# Estimates from a network trained on simulations for materials that may not exist

a film of TiAl on AlAs(001) was studied in ML-r2SCAN, where its interfacial energy equals 0.69 J/m². a film of YRh2 on Si(001) was studied in ML-r2SCAN, where its interfacial energy equals -0.69 J/m². a film of TaB on GaAs(001) was studied in ML-r2SCAN, where its interfacial energy equals 2.04 J/m². a film of Er on AlSb(001) was studied in ML-r2SCAN, where its interfacial energy equals -1.65 J/m². a film of In on AlAs(001) was studied in ML-r2SCAN, where its interfacial energy equals 0.42 J/m². TiAl on Ge(111) was studied in ML-r2SCAN, where its interfacial energy equals 0.33 J/m². NiSb2 on GaSb(001) was studied in ML-r2SCAN, where its interfacial energy equals 0.75 J/m². Within ML-r2SCAN, YGa6 on CdSe(10-10) is found to have an interfacial energy of -0.43 J/m². a film of TaNi2Ga on diamond(001) was studied in ML-r2SCAN, where its interfacial energy equals 3.92 J/m². Within ML-r2SCAN, a film of CoAl on GaSb(001) is found to have an interfacial energy of 1.34 J/m². Within ML-r2SCAN, TiIr3 on CdSe(10-10) is found to have an interfacial energy of 1.10 J/m². Within ML-r2SCAN, VCoSi on Ga2AsP(110) is found to have an interfacial energy of 1.72 J/m². a film of WNi4 on diamond(001) was studied in ML-r2SCAN, where its interfacial energy equals 3.59 J/m². a film of Zr5Pb3 on Ge(001) was studied in ML-r2SCAN, where its interfacial energy equals -0.35 J/m². Within ML-r2SCAN, a film of Ca on Ga2AsP(001) is found to have an interfacial energy of -3.09 J/m². Within ML-r2SCAN, a film of α-FeSi2 on AlGaAs2(110) is found to have an interfacial energy of 1.81 J/m². Within ML-r2SCAN, a film of Ni2Si on AlGaN2(000-1) is found to have an interfacial energy of 2.22 J/m². Within ML-r2SCAN, a film of TiIr on AlGaAs2(110) is found to have an interfacial energy of 0.76 J/m². Within ML-r2SCAN, Zr5Si3 on c-BN(001) is found to have an interfacial energy of 3.40 J/m². Within ML-r2SCAN, GdSi on GaN(0001) is found to have an interfacial energy of 0.55 J/m². Zr6FeAl2 on Ga2AsSb(001) was studied in ML-r2SCAN, where its interfacial energy equals -0.43 J/m². Within ML-r2SCAN, a film of NbAu2 on InP(110) is found to have an interfacial energy of 0.97 J/m². Hf3Si2 on GaN(10-10) was studied in ML-r2SCAN, where its interfacial energy equals 0.56 J/m². a film of RhTe2 on O-terminated diamond(110) was studied in ML-r2SCAN, where its interfacial energy equals 2.06 J/m².